Approximate values: calculated results with some random noise added.

With exchange and correlation described by approximate r2SCAN+rVV10 with HSE06 band edges, the conduction-band edge of the top layer above that of the bottom layer for a PbI2/In2Se3-down heterobilayer is -0.4 eV.
Applied to Mg on a lattice site in C (Fd-3m, cubic), approximate hybrid DFT (HSE06) gives the ε(0/+) − Ev as about 1.6 eV.
For a LaOI/PtSe2 heterobilayer, approximate r2SCAN+rVV10 with HSE06 band edges gives the conduction-band edge of the top layer above that of the bottom layer as about 1.53 eV.
Based on approximate hybrid DFT (HSE06), the Ec − ε(-/0) for Ca on Ga's site next to interstitial F in wurtzite GaN (P63mc) (remark: Ca_Ga–F_i(0) can rearrange into a lower defect; Ca_Ga–F_i can rearrange into a lower defect) is estimated at about 2.5 eV.
For antimony replacing germanium or silicon at the interface between the Ge layer and the Si0.25Ge0.75(001) substrate (2D concentration of 0.79×10¹⁴ atoms per cm²) (remark: the alloy is an ordered stand-in), the dopant segregation energy (interface minus Ge bulk) at the approximate DFT (r2SCAN) level of theory is about 0.06 eV.
Checked the approximate DFT (r2SCAN) upper-bound estimate of the three-dimensional migration energy barrier for H interstitial migration in bulk 2H-Se2W (+1 charge state) and got about 1.3 eV.
In this work, the activation energy of the diffusion coefficient for W-vacancy-assisted migration of W-site Ge in bcc W at the approximate DFT (r2SCAN) level is 4.91 eV.
With the approximate hybrid DFT (HSE06) functional, the E_mig for 3D diffusion for S interstitial migration in zinc-blende BN (neutral) works out to about 5.0 eV.
Result for SnSe2 on CdI2 (remark: this method failed a lab check: barrier for holes), approximate r2SCAN+rVV10 with HSE06 band edges level, valence-band edge of the bottom layer above that of the top layer: about 0.12 eV.
Next is a defect pair of an Al dopant on a Hf site and a F dopant on an O site in ordered Hf0.5Zr0.5O2 (Pc, monoclinic, long-range-ordered alloy), where approximate hybrid DFT (HSE06) puts the pair binding energy (> 0 is attractive) for neutral pair from neutral constituents at 4.59 eV.
At the approximate PBE0 level, the ε(0/+) − Ev for a defect pair of a Zn dopant on a Ga site and a Ga monovacancy in monoclinic Ga2O3 (remark: Zn_Ga–v_Ga(+1) can rearrange into a lower defect; the host may rearrange around Zn_Ga–v_Ga(+1); Zn_Ga–v_Ga can rearrange into a lower defect) is 2.35 eV.
